Estimates for ideal, clean interfaces

When Fm3̄m ScB₁₂(111) on P6/mmm ThIr₅(0001) is calculated with ML-predicted r2SCAN+rVV10, the work of separation is 6.5 J m⁻².

We ran ML-predicted r2SCAN+rVV10 on the AlN(112̄0)–Cu(111) interface (remark: this method failed its lab check) and found that its work of separation is 1.8 J m⁻².

When P6₃/mmc RhTe(101̄1) on P3̄m1 Ta₂C(011̄1) is calculated with ML-predicted r2SCAN+rVV10, the work of separation is 2.6 J m⁻².

We ran ML-predicted r2SCAN+rVV10 on P6/mmm ScB₂(112̄0) on I4₁/a CaWO₄(001) (remark: this method failed a lab check: work of separation) and found that its work of separation is 1 J m⁻².

We ran ML-predicted r2SCAN+rVV10 on Fm3̄m Pt(110) on Fm3̄m Ag(110) and found that its work of separation is 3.8 J m⁻².

We ran ML-predicted r2SCAN+rVV10 on P21/c Co2Al9(101) on Pm-3m AuZn(110) and found that its work of separation is 2.5 J m⁻².

When I4/mmm In(001) on P6₃/mmc Zr₃Al₃C₅(0001) is calculated with ML-predicted r2SCAN+rVV10, the work of separation is 1.6 J m⁻².

When P6/mmm LaZn₅(101̄0) on P2₁/c La₂Si₂O₇(001) is calculated with ML-predicted r2SCAN+rVV10 (remark: this method failed a lab check: work of separation), the work of separation is 1.3 J m⁻².

We ran ML-predicted r2SCAN+rVV10 on R3̄ Mo₃Te₄(011̄2) on Fm3̄m Ac(111) and found that its work of separation is 1.7 J m⁻².

When R3̄m HgIn(011̄2) on Pnma Cr₃C₂(001) is calculated with ML-predicted r2SCAN+rVV10, the work of separation is 2.4 J m⁻².

When I4/mmm NbPd3(101) on Imm2 Cu2GeTe3(010) is calculated with ML-predicted r2SCAN+rVV10, the work of separation is 2.6 J m⁻².

When P6/mmm CoSn(10-10) on Cmcm ScSi(111) is calculated with ML-predicted r2SCAN+rVV10, the work of separation is 2.6 J m⁻².

When P63/mcm Hf5Al3N(0001) on P-421m BaS3(100) is calculated with ML-predicted r2SCAN+rVV10 (remark: this method failed a lab check: work of separation), the work of separation is 3.9 J m⁻².

We ran ML-predicted r2SCAN+rVV10 on Pn3̄m Cu₂O(110) on P2₁/m ZrS₃(001) and found that its work of separation is 0.9 J m⁻².

We ran ML-predicted r2SCAN+rVV10 on Pnma GdScO₃(100) on Pnma CaTiO₃(100) and found that its work of separation is 3.1 J m⁻².

We ran ML-predicted r2SCAN+rVV10 on Fm-3m YSb(100) on Pm-3m TiRu(100) and found that its work of separation is 3.6 J m⁻².

We ran ML-predicted r2SCAN+rVV10 on P4/mmm MnIr(112) on Pmmn TaNi₃(001) and found that its work of separation is 4.3 J m⁻².

When R3̄m RbTmS₂(101̄4) on R3̄m RbYS₂(101̄4) is calculated with ML-predicted r2SCAN+rVV10, the work of separation is 1.1 J m⁻².

When I4/mmm Mn2Au(103) on I41/amd Sn(101) is calculated with ML-predicted r2SCAN+rVV10, the work of separation is 1.9 J m⁻².

When P4/mmm MnPt(101) on Fm-3m Rh2P(100) is calculated with ML-predicted r2SCAN+rVV10, the work of separation is 4.1 J m⁻².

When Pm3̄m ScAl₃(110) on P4̄3m Cu₃TaSe₄(110) is calculated with ML-predicted r2SCAN+rVV10 (remark: this method failed a lab check: work of separation), the work of separation is 1.6 J m⁻².

We ran ML-predicted r2SCAN+rVV10 on I4/mcm Zr₂Si(001) on Fd3̄m ScNi₂(100) and found that its work of separation is 4 J m⁻².

When the Li₃PO₄(010)–Ba(110) interface is calculated with ML-predicted r2SCAN+rVV10 (remark: this method failed a lab check: a work of adhesion's change between two substrates), the work of separation is 0.5 J m⁻².

We ran ML-predicted r2SCAN+rVV10 on Fm3̄m Co(110) on Pnnm CrB₄(100) and found that its work of separation is 4.9 J m⁻².

When Cmce Ga(100) on P6₃/mcm Ti₅Si₃(0001) is calculated with ML-predicted r2SCAN+rVV10, the work of separation is 3.2 J m⁻².

When Pm-3n Nb3Au(100) on R-3c ScBO3(10-14) is calculated with ML-predicted r2SCAN+rVV10 (remark: this method failed a lab check: work of separation), the work of separation is 1.3 J m⁻².

We ran ML-predicted r2SCAN+rVV10 on I4/mmm BaO₂(001) on Pnma CaMnO₃(010) and found that its work of separation is 1.8 J m⁻².

When P4₂/mnm CrO₂(100) on Fd3̄m Pd₁₃Te₃(100) is calculated with ML-predicted r2SCAN+rVV10, the work of separation is 1.6 J m⁻².

We ran ML-predicted r2SCAN+rVV10 on R-3c Ti2O3(01-12) on P63mc GaN(11-20) (remark: this method failed a lab check: work of separation) and found that its work of separation is 2.6 J m⁻².

When C2/m TaSb₂(101̄) on P6/mmm ZrB₂(0001) is calculated with ML-predicted r2SCAN+rVV10, the work of separation is 2.7 J m⁻².

We ran ML-predicted r2SCAN+rVV10 on F4̄3m GaAs(100) on P6₃/mmc MgMoN₂(101̄2) and found that its work of separation is 1.4 J m⁻².

When P6̄2m TaN(101̄0) on Cmcm Hf₃AlN(001) is calculated with ML-predicted r2SCAN+rVV10, the work of separation is 4.2 J m⁻².